Estimates for ideal, clean interfaces

α-W(100) on top of Hf5Al3N(10-10) by ML-r2SCAN+rVV10 => work of separation 4.83 J/m²
BaPd(010) on top of VNi3(101) by ML-r2SCAN+rVV10 => work of separation 2.31 J/m²
Sc3InN(110) on top of SrBi2O4(100) by ML-r2SCAN+rVV10 (remark: this method failed a lab check: work of separation) => work of separation 1.25 J/m²
Fm-3m YSe(100) on P4/mmm TiAlN2(001) [rock salt (100)] by ML-r2SCAN+rVV10 => work of separation 0.94 J/m²
P-31m Ta2N(11-2-1) on Cmcm CaAg(001) by ML-r2SCAN+rVV10 => work of separation 2.15 J/m²
Hf(0001) on top of Ir3Ge7(100) by ML-r2SCAN+rVV10 => work of separation 3.71 J/m²
HfTe3(001) on top of ThIr5(11-21) by ML-r2SCAN+rVV10 => work of separation 1.84 J/m²
Nb3Pt(100) on top of Ta2Te3(20-1) by ML-r2SCAN+rVV10 => work of separation 1.72 J/m²
cubic ZnS(110) on top of K2PdCl6(110) by ML-r2SCAN+rVV10 => work of separation 0.21 J/m²
P63/mmc Ti2GaC(0001) on Pm-3m RuAl(110) by ML-r2SCAN+rVV10 => work of separation 5.19 J/m²
Ni(001)–CaZrO3(001) (orthorhombic perovskite structure) interface by ML-r2SCAN+rVV10 (remark: this method failed a lab check: a work of adhesion's change between two substrates) => work of separation 1.68 J/m²
CaAg(001) on top of Ca3WO6(010) by ML-r2SCAN+rVV10 (remark: this method failed a lab check: work of separation) => work of separation 1.6 J/m²
P4/nmm TaMoN(001) on Cmcm BaZnOS(010) by ML-r2SCAN+rVV10 (remark: this method failed a lab check: work of separation) => work of separation 0.77 J/m²
Ta2AlC(0001) on top of VTc(100) by ML-r2SCAN+rVV10 => work of separation 5.68 J/m²
P4132 Mo3Al2C(100) on Pn-3m SiC2N4(100) by ML-r2SCAN+rVV10 (remark: this method failed a lab check: work of separation) => work of separation 2.05 J/m²
TiGa3(112) on top of NbRh3(110) by ML-r2SCAN+rVV10 => work of separation 4.13 J/m²